{"compound": "La8Co4Au", "space_group": "C2/m", "method": "ML-r²SCAN", "predicted band gap [eV]": 0.00}
{"compound": "Pd3Au7", "space_group": "P4/mmm", "method": "ML-r²SCAN", "shear modulus [GPa]": 30.8}
{"compound": "Mg6Sn8P14O49", "space_group": "R-3", "method": "ML-r²SCAN", "static permittivity": 12.0}
{"compound": "bilayer PdS2", "method": "ML-r2SCAN+rVV10", "remark": "this method failed a lab check", "work of separation [J/m²]": 0.400}
{"compound": "Hf2Rh5PtCu", "space_group": "Pm-3m, cubic", "method": "ML-r2SCAN, quasi-harmonic to first order", "mean linear thermal expansion at 300 K by r2SCAN [10⁻⁶/K]": 8.7}
{"compound": "SrBe8N6", "space_group": "C2/m, monoclinic", "method": "ML-r²SCAN", "energy of formation [eV/atom]": -1.12}
{"compound": "GaInO2", "space_group": "R-3m, rhombohedral", "system": "(01-12) surface plane", "method": "ML-r²SCAN", "adsorption energy of H by r2SCAN [eV]": 0.05}
{"compound": "MnCoAl2", "space_group": "P4/mmm, tetragonal", "system": "(201) surface plane", "method": "ML-r²SCAN", "surface energy [J/m2]": 2.09}
{"compound": "Ni2FeGaAl2O8", "space_group": "Imm2", "method": "ML-r2SCAN+U", "shear modulus [GPa]": 95}
{"compound": "Li18GdI6N3Cl6", "space_group": "P2_1/c, monoclinic", "method": "ML-r2SCAN+D4", "shear modulus [GPa]": 15.5}
{"compound": "CsRbGeTe4", "space_group": "P-1, triclinic", "system": "(110) surface plane", "method": "ML-r2SCAN+rVV10", "surface energy [J/m2]": 0.21}
{"compound": "Mg8Ga16Mo7", "space_group": "Fm-3m, cubic", "method": "ML-r²SCAN", "energy of formation [eV/atom]": -0.13}